Estimated by a model fitted to DFT

estimated r²SCAN+rVV10 gives a CoSi<sub>2</sub>(110)/Li<sub>3</sub>N(10-10) junction (remark: this method failed a lab check: work of separation) a work of separation of 1.48 J/m^2.
estimated r²SCAN+rVV10 gives the Sr(111)/Y<sub>2</sub>Si<sub>2</sub>O<sub>7</sub>(110) (thortveitite structure) interface (remark: this method failed a lab check: a work of adhesion's change between two substrates) a work of separation of 0.81 J/m^2.
estimated r²SCAN+rVV10 predicts that the Hf(0001)/Zr-terminated Zr<sub>2</sub>SnC(0001) (211 MAX structure) interface (remark: this method has passed no lab check, and failed one on pairs that react) has a work of separation of 3.64 J/m^2.
estimated r²SCAN+rVV10 predicts that Fm-3m HfC(100) on Pnma IrSi(011) has a work of separation of 2.41 J/m^2.
estimated r²SCAN+rVV10 predicts that a Nb<sub>3</sub>B<sub>2</sub>(100)/Y<sub>5</sub>Si<sub>3</sub>(10-10) junction has a work of separation of 3.33 J/m^2.
estimated r²SCAN+rVV10 gives P4/mmm TaRu(111) on Pnnm CaCl2(010) (remark: this method failed a lab check: work of separation) a work of separation of 1 J/m^2.
estimated r²SCAN+rVV10 predicts that a Nb<sub>3</sub>Sn(100)/Sb(0001) junction has a work of separation of 2.1 J/m^2.
estimated r²SCAN+rVV10 predicts that a NdHg(111)/NiSb(0001) junction has a work of separation of 2.82 J/m^2.
estimated r²SCAN+rVV10 predicts that a BaMoO<sub>3</sub>(100)/VB(010) junction has a work of separation of 4.1 J/m^2.
estimated r²SCAN+rVV10 gives a MgTe(10-10)/BaSiF<sub>6</sub>(10-10) junction a work of separation of 0.37 J/m^2.
estimated r²SCAN+rVV10 predicts that a MoN(10-10)/MgPd(100) junction has a work of separation of 2.59 J/m^2.
estimated r²SCAN+rVV10 gives Cmcm HfGe2(001) on R-3m LiPb(10-11) a work of separation of 1.32 J/m^2.
estimated r²SCAN+rVV10 predicts that an YSi(010)/MoN(11-20) junction has a work of separation of 2.68 J/m^2.
estimated r²SCAN+rVV10 predicts that P6/mmm HfB2(11-20) on Pnma Sr2Sn(100) (remark: this method failed a lab check: work of separation) has a work of separation of 2.02 J/m^2.
estimated r²SCAN+rVV10 predicts that a HgPo(110)/Ti<sub>6</sub>Ge<sub>5</sub>(010) junction has a work of separation of 1.94 J/m^2.
estimated r²SCAN+rVV10 gives Ba(110) on V2O5(001) (shcherbinaite structure) (remark: this method failed a lab check: a work of adhesion's change between two substrates) a work of separation of 2.81 J/m^2.
estimated r²SCAN+rVV10 predicts that a HoTe(100)/Ti<sub>3</sub>AlC(111) junction has a work of separation of 1.99 J/m^2.
estimated r²SCAN+rVV10 predicts that a PtCoO<sub>2</sub>(0001)/HfGe<sub>2</sub>(021) junction has a work of separation of 4.83 J/m^2.
estimated r²SCAN+rVV10 gives a BaAg<sub>5</sub>(10-10)/Zn<sub>2</sub>SnO<sub>4</sub>(010) [spinel (110)] junction (remark: this method failed a lab check: work of separation) a work of separation of 2.43 J/m^2.
estimated r²SCAN+rVV10 predicts that a RhTe(10-11)/Rb<sub>2</sub>Se<sub>3</sub>(110) junction (remark: this method failed a lab check: work of separation) has a work of separation of 0.8 J/m^2.
estimated r²SCAN+rVV10 predicts that a Zr<sub>3</sub>AlN(001)/Pt(111) junction has a work of separation of 5.1 J/m^2.
estimated r²SCAN+rVV10 predicts that a Ni<sub>3</sub>Sn<sub>4</sub>(100)/YIr<sub>2</sub>(100) junction has a work of separation of 3.82 J/m^2.
estimated r²SCAN+rVV10 predicts that P6/mmm SrPd5(10-10) on P63/mmc PdTe(10-10) has a work of separation of 2.22 J/m^2.
estimated r²SCAN+rVV10 gives Pm-3m PbTiO3(100) on Pbam Bi2Al4O9(010) a work of separation of 0.87 J/m^2.